Within ML-r2SCAN+rVV10, Ca<sub>3</sub>Ag<sub>4</sub>Sb<sub>4</sub> [No. 71] is found to have a transverse wave speed c<sub>T</sub> of 2.09 km s⁻¹.
Within ML-DFT-r2SCAN, AuMgCr<sub>4</sub>Te<sub>8</sub> [No. 71] is found to have a transverse wave speed c<sub>T</sub> of 1.65 km s⁻¹.
Zr3Sc7Ge2Sb2S6 [P4/mmm] was studied in ML-DFT-r2SCAN, where its transverse wave speed c<sub>T</sub> equals 3.49 km s⁻¹.
YMgPtAg [No. 216] was studied in ML-DFT-r2SCAN, where its transverse wave speed c<sub>T</sub> equals 1.60 km s⁻¹.
Ca<sub>2</sub>PtAu<sub>3</sub>Mn<sub>4</sub> [No. 115] was studied in ML-DFT-r2SCAN, where its transverse wave speed c<sub>T</sub> equals 1.71 km s⁻¹.
Within ML-DFT-r2SCAN, Sr<sub>2</sub>ZnMoO<sub>6</sub> [No. 225] is found to have a transverse wave speed c<sub>T</sub> of 3.40 km s⁻¹.
Within ML-DFT-r2SCAN, Zr<sub>3</sub>Ti<sub>2</sub>Zn [No. 123] is found to have a transverse wave speed c<sub>T</sub> of 2.39 km s⁻¹.
Within ML-DFT-r2SCAN, Ba<sub>4</sub>Mg<sub>15</sub>ZnSb<sub>3</sub> [No. 11] is found to have a transverse wave speed c<sub>T</sub> of 2.35 km s⁻¹.
Within ML-DFT-r2SCAN, Au2SnSb [P63/mmc] is found to have a transverse wave speed c<sub>T</sub> of 1.37 km s⁻¹.
ZrTi<sub>3</sub>N [No. 221] was studied in ML-DFT-r2SCAN, where its transverse wave speed c<sub>T</sub> equals 3.65 km s⁻¹.
PuHgF [No. 5] was studied in ML-DFT-r2SCAN, where its transverse wave speed c<sub>T</sub> equals 1.34 km s⁻¹.
Ti2CrOs3 [P-3m1] was studied in ML-DFT-r2SCAN, where its transverse wave speed c<sub>T</sub> equals 3.16 km s⁻¹.
FeSc<sub>2</sub>Si<sub>2</sub>O<sub>7</sub>F<sub>2</sub> [No. 2] was studied in ML-DFT-r2SCAN, where its transverse wave speed c<sub>T</sub> equals 4.21 km s⁻¹.
Fr<sub>3</sub>PuF<sub>7</sub> [No. 8] was studied in ML-r2SCAN+U, where its transverse wave speed c<sub>T</sub> equals 1.29 km s⁻¹.
HgGa<sub>2</sub>Se<sub>4</sub> [No. 227] was studied in ML-DFT-r2SCAN, where its transverse wave speed c<sub>T</sub> equals 1.86 km s⁻¹.
Pt2PdSn [P21/m] was studied in ML-DFT-r2SCAN, where its transverse wave speed c<sub>T</sub> equals 1.78 km s⁻¹.
Within ML-DFT-r2SCAN, V<sub>3</sub>Ti<sub>3</sub>B<sub>4</sub> [No. 38] is found to have a transverse wave speed c<sub>T</sub> of 5.65 km s⁻¹.
Within ML-DFT-r2SCAN, Ca<sub>2</sub>Pt<sub>3</sub>O<sub>8</sub> [No. 15] is found to have a transverse wave speed c<sub>T</sub> of 2.35 km s⁻¹.
Within ML-DFT-r2SCAN, Sr2Al3Si4 [Cmce] is found to have a transverse wave speed c<sub>T</sub> of 3.52 km s⁻¹.
Li3PrS3 [R-3] was studied in ML-DFT-r2SCAN, where its transverse wave speed c<sub>T</sub> equals 3.15 km s⁻¹.
Within ML-r2SCAN+rVV10, ordered CsLaBr<sub>3.5</sub>Cl<sub>2.5</sub> [No. 6] is found to have a transverse wave speed c<sub>T</sub> of 1.33 km s⁻¹.
Sc<sub>17</sub>Mo<sub>3</sub>ReO<sub>36</sub> [No. 1] was studied in ML-DFT-r2SCAN, where its transverse wave speed c<sub>T</sub> equals 4.19 km s⁻¹.
BaIrTeSn [No. 160] was studied in ML-DFT-r2SCAN, where its transverse wave speed c<sub>T</sub> equals 1.67 km s⁻¹.
Within ML-DFT-r2SCAN, HAuO<sub>2</sub> [No. 47] is found to have a transverse wave speed c<sub>T</sub> of 1.72 km s⁻¹.
Within ML-r2SCAN+rVV10, Cs<sub>4</sub>Ta<sub>3</sub>CoS<sub>15</sub> [No. 40] is found to have a transverse wave speed c<sub>T</sub> of 1.43 km s⁻¹.
Within ML-DFT-r2SCAN, La<sub>6</sub>Ti<sub>6</sub>In<sub>2</sub>Co [No. 123] is found to have a transverse wave speed c<sub>T</sub> of 2.04 km s⁻¹.
Within ML-r2SCAN+rVV10, C<sub>2</sub>H<sub>10</sub>GaSe [No. 15] is found to have a transverse wave speed c<sub>T</sub> of 1.59 km s⁻¹.
Within ML-DFT-r2SCAN, NiAlSi<sub>2</sub>O<sub>7</sub> [No. 5] is found to have a transverse wave speed c<sub>T</sub> of 4.87 km s⁻¹.
Within ML-DFT-r2SCAN, La2GaSbPt2N2 [P4/m] is found to have a transverse wave speed c<sub>T</sub> of 2.09 km s⁻¹.
Within ML-DFT-r2SCAN, LiSmPt2As2 [P-1] is found to have a transverse wave speed c<sub>T</sub> of 1.88 km s⁻¹.
Within ML-DFT-r2SCAN, La4Au2In5 [P2/m] is found to have a transverse wave speed c<sub>T</sub> of 1.67 km s⁻¹.
Within ML-r2SCAN+rVV10, Sn<sub>6</sub>Po<sub>5</sub>S [No. 12] is found to have a transverse wave speed c<sub>T</sub> of 1.87 km s⁻¹.